Rough figures, taken from calculations and perturbed at random

{"compound": "polar orthorhombic HfO2", "space_group": "Pca21", "system": "La replacing a Hf atom", "method": "approximate HSE06", "remark": "the host may rearrange around La_Hf(+1)", "location of ε(+1/0) above the valence band edge [eV]": 0.71}